Machine-learning estimates for materials that may not exist (not simulated directly)

compound	method	remark	E_c − E_F at the interface [eV]
NbN (100)/1L GeSe junction	ML-r2SCAN+rVV10 with HSE06 band edges	this method failed a lab check	0.46